Surrogate-model predictions

surrogate r²SCAN+rVV10 run on InGaN2(100) [wurtzite (11-20)] covered by cubic ZnS(110) finished: W_sep = 0.95 J/m²
surrogate r²SCAN+rVV10 run on PdGe(011) covered by NdSe(100) finished: W_sep = 1.61 J/m²
surrogate r²SCAN+rVV10 run on Im-3m Fe(110) on Fd-3m Si(100) (remark: this method failed a lab check: work of separation) finished: W_sep = 3.39 J/m²
surrogate r²SCAN+rVV10 run on Pb(100) covered by PdCoO2(0001) finished: W_sep = 3.16 J/m²
surrogate r²SCAN+rVV10 run on Nb5Te4(100) covered by LiGa(111) finished: W_sep = 0.4 J/m²
surrogate r²SCAN+rVV10 run on hexagonal BN(0001) covered by TiCoSb(110) finished: W_sep = 0.35 J/m²
surrogate r²SCAN+rVV10 run on AlInP2(100) [zincblende (110)] covered by PdCoO2(01-15) (remark: this method failed a lab check: work of separation) finished: W_sep = 1.94 J/m²
surrogate r²SCAN+rVV10 run on Mg2Ge(110) covered by WC(10-10) (remark: this method failed a lab check: work of separation) finished: W_sep = 2.2 J/m²
surrogate r²SCAN+rVV10 run on TiAl3(101) covered by YIr2(111) finished: W_sep = 4.05 J/m²
surrogate r²SCAN+rVV10 run on Ta5N6(10-10) covered by NiSi(001) finished: W_sep = 3.29 J/m²
surrogate r²SCAN+rVV10 run on ScVO4(110) covered by NbC(100) (remark: this method failed a lab check: work of separation) finished: W_sep = 1.19 J/m²
surrogate r²SCAN+rVV10 run on AlAs(111)A covered by NiGe(101) (remark: this method failed a lab check: work of separation) finished: W_sep = 1.6 J/m²
surrogate r²SCAN+rVV10 run on Al3Sc(111)–V-ended VB2(0001) interface (remark: this method has passed no lab check, and failed one on pairs that react) finished: W_sep = 4.12 J/m²
surrogate r²SCAN+rVV10 run on cubic CdS(111)B covered by BiF3(101) finished: W_sep = 0.94 J/m²
surrogate r²SCAN+rVV10 run on Sr(0001) covered by LaNi2(111) finished: W_sep = 1.23 J/m²
surrogate r²SCAN+rVV10 run on LaPb3(100) covered by LaZn(100) finished: W_sep = 1.89 J/m²
surrogate r²SCAN+rVV10 run on P63/mcm Hf5Si3(0001) on P-3m1 SiTe2(0001) finished: W_sep = 2.7 J/m²
surrogate r²SCAN+rVV10 run on Ta4N5(100) covered by TiSi2(010) [Cmcm] finished: W_sep = 3.36 J/m²
surrogate r²SCAN+rVV10 run on CaTe(100) covered by Ta2Se(001) (remark: this method failed a lab check: work of separation) finished: W_sep = 0.37 J/m²
surrogate r²SCAN+rVV10 run on tetragonal GeO2(101) covered by Ca2SiO4(110) finished: W_sep = 0.61 J/m²
surrogate r²SCAN+rVV10 run on Cu2GeTe3(010) covered by Co2Al9(001) finished: W_sep = 1.25 J/m²
surrogate r²SCAN+rVV10 run on Fm-3m NdTe(100) on F-43m ZnTe(110) (remark: this method failed a lab check: work of separation) finished: W_sep = 0.56 J/m²
surrogate r²SCAN+rVV10 run on Pd3B(001) covered by tetragonal MoO2(101) finished: W_sep = 2.08 J/m²
surrogate r²SCAN+rVV10 run on CaF2(110) covered by La2BiO2(101) (remark: this method failed a lab check: work of separation) finished: W_sep = 0.97 J/m²
surrogate r²SCAN+rVV10 run on Xe(110) covered by Cr3Si(100) (remark: this method failed a lab check: work of separation) finished: W_sep = 0.31 J/m²
surrogate r²SCAN+rVV10 run on cubic C(110) covered by CdSnAs2(110) finished: W_sep = 2.44 J/m²
surrogate r²SCAN+rVV10 run on Cu(001)–Ta2C(0001) interface (remark: this method has passed no lab check, and failed one on pairs that react) finished: W_sep = 4.74 J/m²
surrogate r²SCAN+rVV10 run on Ca2Sn(001) covered by Hf(10-10) (remark: this method failed a lab check: work of separation) finished: W_sep = 1.77 J/m²
surrogate r²SCAN+rVV10 run on P4/mbm Hf3Ge2(110) on Pnma GeS(001) (remark: this method failed a lab check: work of separation) finished: W_sep = 2.49 J/m²
surrogate r²SCAN+rVV10 run on YCu5(0001) covered by NbIr(100) finished: W_sep = 4.13 J/m²
surrogate r²SCAN+rVV10 run on Pd20Te7(11-20) covered by CrB4(100) finished: W_sep = 3.47 J/m²
surrogate r²SCAN+rVV10 run on Y(0001)–BeAl2O4(100) interface (remark: this method failed a lab check: a work of adhesion's change between two substrates) finished: W_sep = 2.48 J/m²